Predictions of a model fitted to DFT for real and hypothetical materials (not first-principles results).

crystal	symmetry	theory	conduction-band effective mass [m_e]
Ge4 K1 La4 Se16 Tl3	P2_1, No. 4	ML-r2SCAN+rVV10	1.1
Co1 H7 N1 O6 Se7	C2/c, No. 15	ML-r2SCAN+rVV10	4
Mg1 Se2 Te1 Zn2	Pbcm, No. 57	ML-r2SCAN+rVV10	0.19
C14H14IMnO6	P2_1, No. 4	ML-r2SCAN+rVV10	13
Ba1 O6 Rh1 Zr2	C2/c, No. 15	ML-r2SCAN meta-GGA	7
Ge3 O3 Pb3 S9 Si1 Sr1	P-3m1, No. 164	ML-r2SCAN meta-GGA	0.5
F1 H1 Re1 S1	R3m, No. 160	ML-r2SCAN+rVV10	1.3
C24H42As2Cl2Pd	P-1	ML-r2SCAN+rVV10	9
F13 H4 N1 Ta4	I-4, No. 82	ML-r2SCAN meta-GGA	12
barium manganese molybdenum oxide BaMnMoO6	P312, No. 149	ML-r2SCAN+U	3
In2Ta3Cl9	C2/m	ML-r2SCAN+rVV10	7
BaCu5Si2BPb12S21	P31	ML-r2SCAN meta-GGA	0.5
Hf(SeO3)2 (hafnium selenite)	Pa-3, No. 205	ML-r2SCAN meta-GGA	1.5
Br1 F6 Sc1	P2_1, No. 4	ML-r2SCAN+rVV10	4
nickel osmium oxide Ni13OsO14	R-3, No. 148	ML-r2SCAN meta-GGA	4
Cu6 F21 K2 Na1 Rb6	P-1, No. 2	ML-r2SCAN+U	10
dysprosium silver antimonide Dy3Ag3Sb4	I-43d, No. 220	ML-r2SCAN meta-GGA	0.3
Cs1 Sb1 Se1 Te1	R3m, No. 160	ML-r2SCAN+rVV10	0.22
C12H19NO3	P1	ML-r2SCAN+rVV10	7
Li3Ni2MnF9	P-3m1	ML-r2SCAN+U	13
potassium thallium bromide KTlBr4	Pnna, No. 52	ML-r2SCAN meta-GGA	0.6
Mg6 P2 Te3	I4/mmm, No. 139	ML-r2SCAN+rVV10	0.4
BaMgS2	P3121	ML-r2SCAN meta-GGA	0.5
Sn3GeS4	P-1	ML-r2SCAN meta-GGA	0.4
CaZn2(YO3)2	P-3	ML-r2SCAN+rVV10	0.5
As1 Ba1 Ca1 O7 Ta1	I-4m2, No. 119	ML-r2SCAN+U	0.7
barium tin palladium oxide Ba11Sn4PdO21	I222, No. 23	ML-r2SCAN meta-GGA	9
O1 P2 S1 Sr5	Cmc2_1, No. 36	ML-r2SCAN meta-GGA	0.3
yttrium indium nitride Y4InN5	P2_13, No. 198	ML-r2SCAN meta-GGA	0.4
C15 F17 O2 S1 V3	P-1, No. 2	ML-r2SCAN+rVV10	14
Cs2RbTiTe2S2	Pna21	ML-r2SCAN+rVV10	3
Ac1 Al2 La1 S3 Se3	I4/mmm, No. 139	ML-r2SCAN meta-GGA	0.6